Surrogate-model predictions

Crystal & Method & Work of separation per unit area [J/m²] \\
\hline
Ba5Ta4O15(0001)/TiS2(0001) & ML-r2SCAN+rVV10 & 0.4 \\